Machine-learning estimates, not calculations

Crystal, Theory, Remark, Interfacial work of separation [J/m2]
Li(110) [Im3̄m]/Cu₆Sn₅(100) [C2/c] interface, ML-r2SCAN+rVV10, -, 1.92
HfW₂(100) [Fd3̄m]/Y₂C₃(100) [I4̄3d] interface, ML-r2SCAN+rVV10, -, 3.6
Pm-3n Cr3Si(111) on Pm-3m TmIn3(111), ML-r2SCAN+rVV10, -, 3.22
TmIn₃(110) [Pm3̄m]/RbSmO₂(101̄4) [R3̄m] interface, ML-r2SCAN+rVV10, this method failed a lab check: work of separation, 0.89
RuAl(110)–bixbyite-structured Sc₂O₃(110) interface, ML-r2SCAN+rVV10, this method failed a lab check: a work of adhesion's change between two substrates, 1.36
R-3m TlErS2(0001) on R-3m MgAl2Se4(0001), ML-r2SCAN+rVV10, -, 0.17
CaAg(010) [Cmcm]/TiAl₃(001) [I4/mmm] interface, ML-r2SCAN+rVV10, -, 1.86
R-3m AgInO2(01-12) on Fm-3m K2PtCl6(100), ML-r2SCAN+rVV10, -, 0.36
Fd-3m YPt2(100) on Fd-3m TiW(111) [bcc (111)], ML-r2SCAN+rVV10, -, 4.32
CuAu(101)–fluorite-structured NiSi₂(110) interface, ML-r2SCAN+rVV10, "this method has passed no lab check, and failed one on pairs that react", 2.47
P63/mmc Tc(10-11) on R-3m AgScO2(01-12), ML-r2SCAN+rVV10, this method failed a lab check: work of separation, 2.24
SrPd₅(0001) [P6/mmm]/Na(110) [Im3̄m] interface, ML-r2SCAN+rVV10, -, 2